# Approximate values from a learned model for real and hypothetical materials (not first-principles results)

Calculations on glassy (SiO2)0.889(Sc2O3)0.078(Y2O3)0.033 with an ML model of a learned potential yield a volumetric mass density of 2.50 g/cc.
With ML-r²SCAN+rVV10 with HSE06 band edges, we obtain for Nb_Zr in zirconium disulphide (R-3m, #166) (remark: further charges may be stable) a (+/0) donor level above the valence band of 1.04 eV.